Machine-learning estimates for known or invented materials (not simulated directly):

[ML-r2SCAN] AcYO2Te (I4mm): static dielectric constant ε_0 = 22.4
[ML-r2SCAN and r2SCAN+rVV10] SrZn8Cd7F32 (P21): static dielectric constant ε_0 = 9.4
[ML-r2SCAN+U and HSE06] Ca2MnF6 (P42/mnm): static dielectric constant ε_0 = 6.46
[ML-r2SCANh] C20H8CoN6S8 (P-1): static dielectric constant ε_0 = 5.02
[ML-r2SCANh] K2CdTiTe4 (I-42m): static dielectric constant ε_0 = 10.6
[ML-HSE06] Li4As2O7 (P-1): static dielectric constant ε_0 = 5.86
[ML-r2SCAN+rVV10] Na2In2TeS6 (Cc): static dielectric constant ε_0 = 17.7
[ML-PBEsol+U] La4Ho6Mg3Ge3S4O20 (P21/c): static dielectric constant ε_0 = 19.6
[ML-r2SCAN] SrAlGeN3 (P21): static dielectric constant ε_0 = 11.8
[ML-r2SCAN+rVV10 and HSE06] K6EuTh3I19F (P-1): static dielectric constant ε_0 = 7.2
[ML-r2SCAN] FrHBrF7 (P-1): static dielectric constant ε_0 = 5.76
[ML-HSE06] GeC (P63mc): static dielectric constant ε_0 = 10.3
[ML-r2SCAN] SnTaO4 (C2/c): static dielectric constant ε_0 = 47.3
[ML-r2SCAN and r2SCAN+rVV10] B2Te3 (Cmc21): static dielectric constant ε_0 = 10.4
[ML-r2SCAN] Ti5Zn2Ga4O18 (Pca21): static dielectric constant ε_0 = 33.8
[ML-r2SCAN] C9H12Cl2NO4P (P-1): static dielectric constant ε_0 = 3.95
[ML-r2SCAN] Ca4Si2O7(OH)2 (R-3m): static dielectric constant ε_0 = 9.2
[ML-r2SCAN and r2SCAN+rVV10] KAsSe2 (R-3m): static dielectric constant ε_0 = 66
[ML-r2SCANh] BeZnGe2As4 (P21/c): static dielectric constant ε_0 = 12.8
[ML-r2SCAN] MnFeHfN3 (Cmc21): static dielectric constant ε_0 = 27.2
[ML-r2SCAN and r2SCAN+rVV10] PSbS (P3m1): static dielectric constant ε_0 = 31.6
[ML-r2SCANh] Mg3Bi3B3O13 (Cm): static dielectric constant ε_0 = 16.4
[ML-r2SCAN and r2SCAN+rVV10] ThSeS (Pnma): static dielectric constant ε_0 = 25.1
[ML-r2SCAN+U, with HSE06's ε∞] Y2InBiO6 (P21/c): static dielectric constant ε_0 = 30.6
[ML-r2SCAN] Hf2N2Se (P63/mmc): static dielectric constant ε_0 = 20.5
[ML-r2SCANh] CdMnO3 (R3c): static dielectric constant ε_0 = 25.2
[ML-r2SCAN] Ba3Nb5O14N (P4bm): static dielectric constant ε_0 = 61.3
[ML-r2SCAN, with HSE06's ε∞] Na2GeOSe2 (Cmc21): static dielectric constant ε_0 = 7.1
[ML-r2SCAN and r2SCAN+rVV10] LiAlTeSe (Cc): static dielectric constant ε_0 = 7.5
[ML-r2SCAN and r2SCAN+rVV10] ordered ZnTe0.8Se0.2 (P3m1): static dielectric constant ε_0 = 10.0
[ML-r2SCAN+D4] P2O3 (P21): static dielectric constant ε_0 = 5.75
[ML-r2SCANh] CsCuMnF6 (C2/c): static dielectric constant ε_0 = 6.52